Machine-learning estimates, not calculations

- cubic Sc2O3 in Ia-3, complex of F substituting for O and substitutional Ta on the Sc sublattice: ML-HSE06 pair binding energy at total charge -3 0.56 eV
- TiO2, diffusing Cr interstitials with charge +2, anatase: estimated HSE06 diffusion barrier 1.03 eV
- bixbyite In2O3, extra, interstitial lithium atom beside a fluorine interstitial: estimated HSE06 (remark: shallow levels aren't counted) transition level above valence band (+1/0) 0.55 eV
- polar orthorhombic HfO2, one Lu atom in place of a host Hf atom as a nearest neighbour of the Co_i defect: ML-estimated HSE06 binding energy of the pair in charge state +2 0.76 eV